Estimated by a model fitted to DFT

formula & theory & remark & work of separation [J m-2] \\
\hline
rhombohedral BaGeF6(01-12)/monoclinic La2SiO5(10-1) junction & ML-r²SCAN+rVV10 & - & 0.9 \\
Cd(0001)/WB(110) stack & ML-r²SCAN+rVV10 & this method has passed no lab check, and failed one on pairs that react & 1.72 \\
cubic TbTe(100)/hexagonal AuSn(10-10) junction & ML-r²SCAN+rVV10 & - & 1.08 \\
TiO2(112) (I4_1/amd)/monoclinic Lu2WO6(100) junction & ML-r²SCAN+rVV10 & - & 1.64 \\